crystal & functional & remark & result \\
\hline
P-4m2 InGaSb2(100) [zincblende (110)] on Pnma Sr2Si(100) & ML-r2SCAN+rVV10 with HSE06 band edges & - & barrier height for holes going from InGaSb$_{2}$ to Sr$_{2}$Si 0.15 eV \\
InSe(0001) [P6$_{3}$/mmc]/tetragonal CuAlS$_{2}$(103) interface & ML-r2SCAN+rVV10 with HSE06 band edges & - & barrier height for holes going from InSe to CuAlS$_{2}$ 0.33 eV \\
tetragonal BiOF(001)/cubic Rb$_{3}$AuO(110) interface & ML-r2SCAN+rVV10 with HSE06 band edges & - & barrier height for holes going from BiOF to Rb$_{3}$AuO -3.69 eV \\
hexagonal Si$_{3}$N$_{4}$(10$\bar{1}$0)/tetragonal CuBS$_{2}$(101) interface & ML-r2SCAN+rVV10 with HSE06 band edges & - & barrier height for holes going from Si$_{3}$N$_{4}$ to CuBS$_{2}$ -1.22 eV \\
rhombohedral LiRhO$_{2}$(0001)/orthorhombic KCuO$_{2}$(010) interface, lattice match 2 & ML-r2SCAN+rVV10 with HSE06 band edges & - & barrier height for holes going from LiRhO$_{2}$ to KCuO$_{2}$ 1.28 eV \\
tetragonal CaHI(001)/cubic InAs(100) interface & ML-r2SCAN+rVV10 with HSE06 band edges & - & barrier height for holes going from CaHI to InAs -2.16 eV \\
SnSe(100) [Pnma]/cubic Lu$_{2}$Ti$_{2}$O$_{7}$(110) interface & ML-r2SCAN+rVV10 with HSE06 band edges & - & barrier height for holes going from SnSe to Lu$_{2}$Ti$_{2}$O$_{7}$ 3.09 eV \\
cubic PbTe(100)/monoclinic Y$_{2}$MoO$_{6}$(100) interface & ML-r2SCAN+rVV10 with HSE06 band edges & - & barrier height for holes going from PbTe to Y$_{2}$MoO$_{6}$ 2.44 eV \\
rhombohedral GeSb$_{2}$Te$_{4}$(0001)/tetragonal CuInSe$_{2}$(110) interface & ML-r2SCAN+rVV10 with HSE06 band edges & - & barrier height for holes going from GeSb$_{2}$Te$_{4}$ to CuInSe$_{2}$ 0.36 eV \\
F-43m CdTe(110) on Fm-3m NaI(110) & ML-r2SCAN+rVV10 with HSE06 band edges & - & barrier height for holes going from CdTe to NaI 1.39 eV \\
cubic PtAs$_{2}$(100)/trigonal Cs$_{2}$PtC$_{2}$(10$\bar{1}$0) interface & ML-r2SCAN+rVV10 with HSE06 band edges & - & barrier height for holes going from PtAs$_{2}$ to Cs$_{2}$PtC$_{2}$ -0.49 eV \\
Fm-3m BaSe(100) on R-3m CuGaO2(11-20) & ML-r2SCAN+rVV10 with HSE06 band edges & - & barrier height for holes going from BaSe to CuGaO$_{2}$ -0.03 eV \\
I41/a BaMoO4(101) on Cmcm InPO4(010) & ML-r2SCAN+rVV10 with HSE06 band edges & - & barrier height for holes going from BaMoO$_{4}$ to InPO$_{4}$ 1.75 eV \\
cubic ZnS(110)/hexagonal MoSe$_{2}$(0001) interface & ML-r2SCAN+rVV10 with HSE06 band edges & - & barrier height for holes going from ZnS to MoSe$_{2}$ -1.38 eV \\
trigonal Mg$_{3}$Nb$_{6}$O$_{11}$(01$\bar{1}$2)/monoclinic Cu$_{2}$SiSe$_{3}$(010) interface & ML-r2SCAN+rVV10 with HSE06 band edges & - & barrier height for holes going from Mg$_{3}$Nb$_{6}$O$_{11}$ to Cu$_{2}$SiSe$_{3}$ 0.17 eV \\
cubic ZnSe(110)/orthorhombic BiGaO$_{3}$(001) interface, lattice match 2 & ML-r2SCAN+rVV10 with HSE06 band edges & - & barrier height for holes going from ZnSe to BiGaO$_{3}$ 1.41 eV \\
R3m BaTiO3(11-20) on Pna21 MgSiN2(010) & ML-r2SCAN+rVV10 with HSE06 band edges & - & barrier height for holes going from BaTiO$_{3}$ to MgSiN$_{2}$ -1.72 eV \\
cubic ZrO$_{2}$(111)/monoclinic Ga$_{2}$O$_{3}$(100) interface & ML-r2SCAN+rVV10 with HSE06 band edges & - & barrier height for holes going from ZrO$_{2}$ to Ga$_{2}$O$_{3}$ 0.16 eV \\
tetragonal PrSF(001)/tetragonal ZrO$_{2}$(001) interface & ML-r2SCAN+rVV10 with HSE06 band edges & 4f levels left out & barrier height for holes going from PrSF to ZrO$_{2}$ 2.05 eV \\
tetragonal BaS$_{3}$(100)/cubic BN(110) interface & ML-r2SCAN+rVV10 with HSE06 band edges & - & barrier height for holes going from BaS$_{3}$ to BN 1.54 eV \\
cubic PbTe(111)/monoclinic ZrSe$_{3}$(001) interface & ML-r2SCAN+rVV10 with HSE06 band edges & - & barrier height for holes going from PbTe to ZrSe$_{3}$ 0.85 eV \\
cubic NaBr(100)/cubic K$_{2}$Te(110) interface & ML-r2SCAN+rVV10 with HSE06 band edges & - & barrier height for holes going from NaBr to K$_{2}$Te -2.25 eV \\
orthorhombic BaSi$_{2}$O$_{5}$(100)/orthorhombic SiSe$_{2}$(010) interface & ML-r2SCAN+rVV10 with HSE06 band edges & - & barrier height for holes going from BaSi$_{2}$O$_{5}$ to SiSe$_{2}$ 0.14 eV \\
rhombohedral LaAlO$_{3}$(0001)/orthorhombic ScAlN$_{2}$(010) [wurtzite (10-10)] interface, lattice match 2 & ML-r2SCAN+rVV10 with HSE06 band edges & - & barrier height for holes going from LaAlO$_{3}$ to ScAlN$_{2}$ -2.70 eV \\
R-3m BaGeF6(11-20) on Pnma CsPbBr3(010) & ML-r2SCAN+rVV10 with HSE06 band edges & - & barrier height for holes going from BaGeF$_{6}$ to CsPbBr$_{3}$ -4.95 eV \\
trigonal TiS$_{2}$(0001)/tetragonal PtS(101) interface & ML-r2SCAN+rVV10 with HSE06 band edges & - & barrier height for holes going from TiS$_{2}$ to PtS 0.18 eV \\
hexagonal MoS$_{2}$(0001)/cubic Li$_{2}$AgSb(100) interface & ML-r2SCAN+rVV10 with HSE06 band edges & - & barrier height for holes going from MoS$_{2}$ to Li$_{2}$AgSb -1.57 eV \\
trigonal SiO$_{2}$(10$\bar{1}$0)/cubic CuBr(110) interface, lattice match 2 & ML-r2SCAN+rVV10 with HSE06 band edges & - & barrier height for holes going from SiO$_{2}$ to CuBr -3.50 eV \\
orthorhombic Ba$_{3}$P$_{4}$(110)/monoclinic Zn$_{2}$V$_{2}$O$_{7}$(111) interface & ML-r2SCAN+rVV10 with HSE06 band edges & - & barrier height for holes going from Ba$_{3}$P$_{4}$ to Zn$_{2}$V$_{2}$O$_{7}$ 2.90 eV \\
rhombohedral MoS$_{2}$(0001)/cubic SrSe(100) interface & ML-r2SCAN+rVV10 with HSE06 band edges & - & barrier height for holes going from MoS$_{2}$ to SrSe -0.47 eV \\
orthorhombic Rb$_{2}$P$_{3}$(111)/orthorhombic YFeO$_{3}$(100) interface & ML-r2SCAN+rVV10 with HSE06 band edges & - & barrier height for holes going from Rb$_{2}$P$_{3}$ to YFeO$_{3}$ 2.42 eV \\
tetragonal XeF$_{2}$(101)/rhombohedral RbLuO$_{2}$(0001) interface & ML-r2SCAN+rVV10 with HSE06 band edges & - & barrier height for holes going from XeF$_{2}$ to RbLuO$_{2}$ -2.55 eV \\